# Machine-learning estimates for known or invented materials (not calculations)

ML-r2SCAN+rVV10 run on CaLaTe₂ (R-3m, no. 166) finished: shear modulus = 27.1 GPa